Estimates from a network trained on simulations (not calculations).

Calculations on the cesium magnesium vanadium selenide Cs5Mg3V2Se9 (C2) with ML-DFT-r2SCAN yield an electron polaron mass of 4.1 m_e.

With ML-DFT-r2SCAN, we obtain for the copper zinc gallium sulfide CuZnGaS3 (Cm) an electron polaron mass of 0.199 m_e.